Estimates, from a fitted model

For each compound: ML-estimated bulk modulus [GPa]; ML-estimated formation enthalpy [eV/atom]; ML-estimated point of fusion [K]
Ho3CdB3O10 is 150, -3.17, 1846
sodium thallium fluoride NaTlF2 is 33, -2.27, 744
SrFeGaO4 is 90, -2.36, 1684
strontium iron oxide Sr2Fe6O11 is 130, -2.03, 1696
cadmium europium hydride Cd3Eu2H10 (C2/m) is 33, -0.24, 683
strontium samarium iron oxide SrSm2Fe2O7 is 160, -2.90, 1968
ordered NiTe0.5S0.5 is 90, -0.37, 1234
Mn-Al-V-Pd compound Mn7Al11V3Pd3 is 120, -0.42, 1507
Zr0.97S0.8Se1.2 (P-3m1) is 37, -1.62, 1556
Ho2O7Os2 is 200, -2.45, 2067
Cd-Ni-Sr compound Cd6Ni12Sr is 120, -0.09, 1305
RbErF4 is 48, -3.97, 1256
cesium tin bismuth oxide CsSnBiO4 is 48, -1.71, 1237
palladium strontium oxide PdSrO2 is 100, -1.93, 1739
zirconium zinc oxide Zr4Zn2O is 130, -1.07, 1717
Al11SiAgMo2 is 110, -0.23, 1381
B2NiTl3F11 is 28, -2.52, 677
PrCuGe is 80, -0.70, 1511
strontium cobalt nitride SrCoN (P42/mmc) is 100, -0.59, 1587
W0.9Nb0.1O2.941 is 90, -2.22, 1510
CoPSe3 is 34, -0.31, 1003
V-Gd compound VGd2 is 46, 0.01, 1271
titanium iron cobalt oxide TiFe4Co2O10 is 180, -1.91, 1695
Sr6TeSe5 is 45, -2.27, 2150
Na2MoO3 is 90, -2.04, 1298
titanium niobium nitride Ti0.1Nb0.9N is 300, -1.26, 2523
Pr(Sb3Ir)4 is 110, -0.46, 1502
cobalt bromide Co23Br6 is 80, -0.13, 1310
gadolinium telluride Gd3Te2 is 52, -1.35, 1927
manganese iron oxide Mn2Fe2O7 is 190, -1.78, 1561
europium indium oxide EuInO3 is 170, -2.72, 2117
Ge0.96Pt0.04 is 75, -0.01, 817